Machine-learning estimates, not calculations

formula, space group, case, functional, remark, result
zinc blende indium phosphide, -, Si-for-In substitution next to an As-for-In substitution, ML-estimated HSE06 hybrid DFT, shallow levels aren't counted, E_CBM - E(+2/+1) 0.81 eV
cuprite cuprous oxide, -, "migration of the N interstitial, 1+ charge state", ML-HSE06 hybrid DFT, -, migration barrier 1.45 eV
wurtzite gallium nitride, -, "migration of the P_{N}–V_{N} pair, 3+ charge state", ML-predicted r2SCAN meta-GGA, -, migration barrier 3.1 eV
4H-silicon carbide, P6_3mc, interstitial N atom next to a Ga-for-Si substitution, surrogate HSE06 hybrid DFT, shallow levels aren't counted, E_CBM - E(-1/-2) 0.47 eV
rutile titanium dioxide, -, "migration of the Al interstitial, 1+ charge state", ML-predicted r2SCAN meta-GGA, -, migration barrier 1.23 eV
beta-Si3N4, P63/m, Fe on Si's site next to Ge on Si's site, ML-predicted HSE06 hybrid DFT, -, "pairing energy (Fermi level in the middle of the gap, positive = bound) -0.03 eV"
α-germanium, -, substitutional P atom next to a substitutional Be atom, ML-predicted HSE06 hybrid DFT, -, "pairing energy (neutral pair from neutral constituents, positive = bound) 1.49 eV"
tetragonal strontium titanate, -, interstitial H atom next to a Zn-for-Sr substitution, ML-HSE06 hybrid DFT, -, "pairing energy (neutral pair from neutral constituents, positive = bound) 0.48 eV"
hafnium oxide, Pca2_1, W-for-Hf substitution next to a K-for-Hf substitution, ML-HSE06 hybrid DFT, -, "pairing energy ((K_{Hf}-W_{Hf}) (q = -2) from K_{Hf} (q = -3) + W_{Hf} (q = +1), positive = bound) 0.95 eV"
wurtzite zinc oxide, -, "migration of the Ni interstitial, neutral charge state", surrogate r2SCAN meta-GGA, -, migration barrier 0.68 eV
diamond cubic Si, Fd-3m, interstitial Be next to interstitial N, ML-estimated HSE06 hybrid DFT, -, "pairing energy (Fermi level in the middle of the gap, positive = bound) 2.31 eV"
rutile tin dioxide, P4_2/mnm, C-for-O substitution next to a B-for-Sn substitution, estimated HSE06 hybrid DFT, shallow levels aren't counted, E(+5/+3) - E_VBM 1.43 eV
monoclinic zirconia, P2_1/c, interstitial Fe atom next to a La-for-Zr substitution, ML-predicted HSE06 hybrid DFT, -, "pairing energy ((La_{Zr}-Fe_{i}) (q = +1) from La_{Zr} (q = -1) + Fe_{i} (q = +2), positive = bound) 0.71 eV"
hexagonal boron nitride, -, interstitial Cl atom next to N on the B site, ML-HSE06 hybrid DFT, -, "pairing energy (Fermi level in the middle of the gap, positive = bound) 2.33 eV"
HfZrO4, Pc, "B on Hf's site next to Ge on Zr's site, an ordered alloy", surrogate HSE06 hybrid DFT, -, "pairing energy ((B_{Hf}-Ge_{Zr}) (q = +2) from B_{Hf} (q = +1) + Ge_{Zr} (q = +1), positive = bound) 0.73 eV"
monoclinic gallium oxide, -, Y-for-Ga substitution next to a Si-for-Ga substitution, estimated HSE06 hybrid DFT, -, "pairing energy ((Si_{Ga}-Y_{Ga}) (q = +1) from Si_{Ga} (q = +1) + Y_{Ga} (q = 0), positive = bound) 0.1 eV"